| Compound | Space group | Case | Theory | Remark | (+/0) thermodynamic transition level above the valence band edge [eV] |
|---|---|---|---|---|---|
| P3N5 | C2/c | sulfur on the nitrogen site | ML-DD-RSH-CAM | further charges may be stable | 3.62 |
| NbGaBa2O6 | Fm-3m | lanthanum on the barium site | ML-HSE06 hybrid DFT | further charges may be stable | 4.21 |
| SnHfO4 | Cmmm | aluminum on the tin site | ML-HSE06 hybrid DFT | further charges may be stable | 0.46 |
| Cd2TlLiTe4 | I-42m | tin on the cadmium site | ML-r²SCAN with HSE06 band edges | further charges may be stable | 0.91 |